Estimates, from a fitted model

ML-estimated formation enthalpy [eV/atom]
DyOF -4.22
Ba2CCl8 -1.93
SbP -0.04
Zn7P3 -0.22
Rb2NaGdCl6 -2.43
BiO(NO3) -0.66
BaCeS3 -2.29
PbC6Cl8 -0.27
SiPtO4 -1.76
In3SbTe3 -0.37
Cl4Mn -0.97
TmMgNi4 -0.40
K3AlN2 -0.50
Li4Fe4Bi2S2O15 -1.77
AuI3 -0.06
Sr3DyScO6 -3.49
CaTl3Br5 -1.33
S0.9O0.1Cl -0.31
Zn2Pd -0.45
ZnP (No. 62) -0.31
CuSeO4 -0.82
CoPb 0.14
Mn2MoO4 -2.04
NdGdSb2 -1.28